Surrogate-model predictions

{"compound": "wurtzite AlN", "space_group": "P63mc", "system": "Sc on Al's site next to interstitial Co", "method": "surrogate HSE06", "association energy for Sc_Al(0) + Co_i(+3) → Sc_Al–Co_i(+3) [eV]": 0.15}
{"compound": "2H-WSe2", "space_group": "P63/mmc", "system": "Si_W substitution next to a vacancy on the selenium site", "method": "surrogate HSE06", "binding energy for Si_W(-1) + v_Se(0) → Si_W–v_Se(-1) [eV]": 0.49}
{"compound": "molybdenite (MoS2)", "space_group": "P63/mmc", "system": "Sn replacing a Mo atom next to a missing Mo atom", "method": "ML-HSE06", "binding energy (positive if they attract) (Sn_Mo(0) + v_Mo(-1) → Sn_Mo–v_Mo(-1)) [eV]": 1.01}
{"compound": "m-HfO2", "system": "Be_Hf-Se_O complex", "method": "surrogate HSE06", "fixed-charge binding energy for Be_Hf(0) + Se_O(+2) → Be_Hf–Se_O(+2) [eV]": 5.09}
{"compound": "hexagonal GeO2", "system": "complex of a C_O substitution and P in place of one Ge atom", "method": "surrogate HSE06", "stabilization energy of the pair in C_O(0) + P_Ge(+1) → C_O–P_Ge(+1) [eV]": 0.34}
{"compound": "α-quartz SiO2", "system": "Be_i-Li_i pair", "method": "estimated HSE06", "stabilization energy of the pair in Be_i(0) + Li_i(-1) → Be_i–Li_i(-1) [eV]": 0.57}
{"compound": "bixbyite In2O3", "system": "Ti occupying one In site adjacent to an interstitial Cr atom", "method": "estimated HSE06", "energy gain upon Ti_In(+1) + Cr_i(0) → Ti_In–Cr_i(+1) [eV]": 0.29}
{"compound": "4H-SiC", "system": "C on Si's site next to interstitial Na", "method": "ML-HSE06", "energy released by the reaction C_Si(0) + Na_i(+1) + 2 e⁻ → C_Si–Na_i(-1) [eV]": 0.67}
{"compound": "HfZrO4", "space_group": "Pc", "system": "single Na interstitial immediately neighbouring an extra F atom between lattice sites, an ordered alloy", "method": "surrogate HSE06", "binding energy of the neutral pair [eV]": 4.64}
{"compound": "β-Si3N4", "space_group": "P63/m", "system": "Mg substituting for Si next to Ta replacing a Si atom", "method": "estimated HSE06", "binding energy, neutral complex from neutral partners [eV]": 4.18}
{"compound": "orthorhombic Si2N2O", "system": "nearest-neighbour pair of Lu substituting for Si and the Be interstitial", "method": "ML-estimated HSE06", "binding energy of the neutral pair [eV]": 3.59}
{"compound": "baddeleyite (ZrO2)", "system": "Fe on Zr's site next to Sc on Zr's site", "method": "estimated HSE06", "binding energy (positive if they attract) (Fe_Zr(+1) + Sc_Zr(-1) → Fe_Zr–Sc_Zr(0)) [eV]": 0.32}
{"compound": "alpha-Al2O3", "space_group": "R-3c", "system": "nearest-neighbor pair of sodium on the aluminum site and a Ga_Al substitution", "method": "surrogate HSE06", "binding energy (positive if they attract) (between neutral defects) [eV]": 0.14}
{"compound": "diamond cubic Si", "space_group": "Fd-3m", "system": "Sb on the Si site paired with a Cu atom at an interstitial site", "method": "ML-predicted HSE06", "binding energy in the neutral charge state [eV]": 0.25}
{"compound": "indium gallium zinc oxide", "space_group": "P2/m", "system": "defect pair of interstitial vanadium and Se on the O site, an ordered alloy", "method": "ML-predicted HSE06 hybrid DFT", "association energy for neutral defects (isolated defects minus complex) [eV]": 0.33}
{"compound": "wurtzite GaN", "system": "La on the Ga sublattice and a vacancy left by a missing Ga atom on neighbouring sites", "method": "ML-estimated HSE06", "binding energy (positive if they attract) (La_Ga(0) + v_Ga(+1) → La_Ga–v_Ga(+1)) [eV]": 1.52}
{"compound": "germanium", "system": "one Bi atom in place of a host Ge atom immediately neighbouring a single Ge vacancy", "method": "ML-predicted HSE06", "equilibrium binding energy at mid-gap [eV]": 1.48}
{"compound": "zinc-blende InP", "system": "substitutional Ta on the In site as a nearest neighbour of a single Mn atom replacing In", "method": "ML-estimated HSE06", "binding energy in the neutral charge state [eV]": 1.24}
{"compound": "MgO", "space_group": "Fm-3m", "system": "N_O-Zn_Mg pair", "method": "surrogate HSE06", "binding energy for N_O(+1) + Zn_Mg(+2) → N_O–Zn_Mg(+3) [eV]": 0.74}
{"compound": "wurtzite ZnO", "space_group": "P63mc", "system": "In substituting for Zn as a nearest neighbour of an interstitial Ni atom", "method": "ML-HSE06", "complex binding energy with E_F at the conduction band's bottom [eV]": 0.03}
{"compound": "tungstenite (WS2)", "space_group": "P63/mmc", "system": "Ti on W's site next to Ti on W's site", "method": "estimated HSE06", "binding energy (positive if they attract) (between neutral defects) [eV]": 0.08}
{"compound": "In0.5Ga0.5As, with In and Ga in alternate (001) planes (the real alloy is mostly random)", "system": "nearest-neighbor pair of a Ta_In substitution and a Ge_Ga substitution", "method": "ML-predicted HSE06", "binding energy (positive if they attract) (Ge_Ga(+1) + Ta_In(+1) → Ge_Ga–Ta_In(+2)) [eV]": -0.24}
{"compound": "zinc-blende SiGe", "system": "single Pt atom replacing Si adjacent to the Li_Si substitutional defect, an ordered alloy", "method": "estimated HSE06", "complex binding energy, Li_Si(0) + Pt_Si(+1) → Li_Si–Pt_Si(+1) [eV]": 0.77}
{"compound": "cuprite (Cu2O)", "system": "nearest-neighbour configuration of Si on the Cu sublattice and the S-on-O substitution", "method": "ML-HSE06", "binding energy evaluated at the valence band's top [eV]": -0.13}